Estimates from a network trained on simulations for materials that may not exist

When the P_Ni–Ni_P double antisite in SrNi2P2 (I4/mmm) (charge: 0) is calculated with ML-DFT-r2SCAN, the swap energy ΔE_swap for two nearby atoms is 2.67 eV.
We ran ML-DFT-r2SCAN on the (210) InCu5SiSn5Rh6 surface (Pnma) and found that its WF is 4.56 eV.
We ran ML-DFT-HSE06 on Ti replacing Mo (TiMo) in WMoS4 (Amm2) (remark: further charges may be stable) and found that its acceptor level (0/−1) above Ev is 0.15 eV.
We ran ML-DFT-r2SCAN on NiGe on AlGaAs2(001) and found that its interfacial energy σ is 1.19 J/m².